formula  functional  interfacial energy γ [J/m²]
GaP(110)–Ho interface  ML-DFT (r2SCAN)  -3.1